Rough figures, taken from calculations and perturbed at random

SiGe (F-43m), Mg migration by the interstitial mechanism, ordered zinc-blende, charge +2 / approximate r2SCAN / migration energy (in all three dimensions): 1.2 eV
InP, O interstitial in charge state 0, zinc-blende / approximate HSE06 / activation energy for migration (in all three dimensions): 2.36 eV
SiC (P63mc), Mo migration by the interstitial mechanism, 4H, charge 0 / approximate r2SCAN (remark: The lowest form's or the saddle's largest moves, in the smaller cell and then in HSE06, add up to over 0.8 Å, so HSE06's value is less sure; If the spin changes on the way, to 2 unpaired electrons, the barrier in r2SCAN could be as low as 3.34 eV) / rate-limiting migration barrier (within the (0 0 1) plane): 3.57 eV
Al2O3 (C2/m), Hf migration by the interstitial mechanism, θ-phase, charge +4 / approximate r2SCAN (remark: The lowest form distorts the whole of the smaller supercell, so paths through it had only the larger one's lighter search; In r2SCAN a form with the displaced host atom further from the guest, or the host further rearranged, lies up to 0.3 eV below the lowest compact form) / migration barrier (along [0 1 0]): 1.95 eV
MoS2 (P63/mmc), iron migration by the interstitial mechanism, bulk 2H, charge +1, unpaired electrons: 3 / approximate r2SCAN / diffusion barrier (within the (0 0 1) plane): 0.36 eV
hexagonal La2O3, Ge on the La site paired with a La vacancy in charge state -2 / approximate HSE06 (remark: The lowest form's or the saddle's largest moves, in the smaller cell and then in HSE06, add up to over 0.8 Å, so HSE06's value is less sure) / diffusion barrier (within the (0 0 1) plane): 2.29 eV
BN (P63/mmc), Cl migration by the interstitial mechanism, hexagonal, charge +1 / approximate r2SCAN (remark: The lowest form's or the saddle's largest moves, in the smaller cell and then in HSE06, add up to over 0.8 Å, so HSE06's value is less sure) / migration barrier (within the (0 0 1) plane): 0.1 eV
zinc-blende ZnTe, Se on Te moving with a neighbouring V_Te, q = +2 / approximate HSE06 / migration energy (in all three dimensions): 2 eV
HfO2, interstitial Br atom, q = -1, monoclinic / approximate HSE06 (remark: The r2SCAN search in 240 sites also met a path whose top is at only about 1.2 eV) / hopping barrier for long-range diffusion (within the (1 0 0) plane): 1.39 eV
HfSiO4 (I41/amd), mobile interstitial K in charge state +1, zircon-type / approximate HSE06 / rate-limiting migration barrier (along [0 0 1]): 0.24 eV
WSe2 (P63/mmc), migration of interstitial Si, bulk 2H, charge +2 / approximate r2SCAN / migration barrier (within the (0 0 1) plane): 0.82 eV